Values estimated by a neural network for materials that may not exist

ML-r2SCAN shifted to the HSE06 gap run on CuMg14BS16 (space group I-42m) finished: predicted E_onset − E_g = 0.45 eV
ML-r2SCAN+rVV10 shifted to the HSE06 gap run on C9H7ClN2Te2 (space group P21) finished: predicted E_onset − E_g = 0.06 eV
ML-r2SCAN shifted to the HSE06 gap run on Li6SeS2O12 (space group I-42m) finished: predicted E_onset − E_g = 0.71 eV
ML-r2SCAN+U+rVV10 shifted to the HSE06 gap run on CoNiB3F14 (space group Cm) finished: predicted E_onset − E_g = 0.05 eV